Approximate values from a learned model:

With ML-DFT-r2SCAN, we obtain for tetragonal Ca2PtMn7 (P-4m2) an elastic constant (C33) of 102 GPa.
With ML-DFT-r2SCAN, we obtain for tetragonal Ta5Nb4Rh (P4/mmm) an elastic constant (C33) of 276 GPa.
With ML-DFT-r2SCAN, we obtain for ErPtIn (P-62m) an elastic constant (C33) of 129 GPa.
Calculations on Sr4Sc2MnGaFe2 (P63mc) with ML-DFT-r2SCAN yield an elastic constant (C33) of 48 GPa.
With ML-DFT-r2SCAN, we obtain for Ti3Ta2B6 (Cmmm) an elastic constant (C33) of 484 GPa.
Calculations on Gd7ScMo6O30 (R-3) with ML-r2SCAN+U yield an elastic constant (C33) of 210 GPa.
Calculations on tetragonal Ta2NbAu (P4/mmm) with ML-DFT-r2SCAN yield an elastic constant (C33) of 259 GPa.
With ML-DFT-r2SCAN, we obtain for VPtRh2 (P4/mmm) an elastic constant (C33) of 419 GPa.
With ML-r2SCAN+rVV10, we obtain for RaCa4Te5 (C2/m) an elastic constant (C33) of 67 GPa.
With ML-DFT-r2SCAN, we obtain for tetragonal LaGdGa2 (P4/mmm) an elastic constant (C33) of 83 GPa.
Calculations on Mo6NiSe2 (P-62m) with ML-DFT-r2SCAN yield an elastic constant (C33) of 240 GPa.
With ML-DFT-r2SCAN, we obtain for tetragonal LaYGe2Ir2Pd3 (I4_1/a) an elastic constant (C33) of 205 GPa.
With ML-DFT-r2SCAN, we obtain for trigonal La3B3O8F2 (P-3) an elastic constant (C33) of 186 GPa.
Calculations on orthorhombic Sc3Sb4Ge4 (Immm) with ML-DFT-r2SCAN yield an elastic constant (C33) of 131 GPa.
With ML-DFT-r2SCAN, we obtain for trigonal Mg2Si2Pt5Rh5Au2 (P3m1) an elastic constant (C33) of 287 GPa.
With ML-DFT-r2SCAN, we obtain for Y3W2Ga4 (C2/m) an elastic constant (C33) of 199 GPa.